ML-HSE06 gives Ti2HfO5 in Cc an estimated bandgap of 2.11 eV. ML-HSE06 predicts that Mg2CoS4 in Imma has an estimated bandgap of 0.17 eV.